{"compound": "Zr10Au3N9", "space_group": "P4mm, #99", "method": "ML-r²SCAN", "theoretical density [g/cm³]": 9.00}
{"compound": "TaKSiO5", "space_group": "C2/c, #15", "method": "ML-r²SCAN", "theoretical density [g/cm³]": 5.04}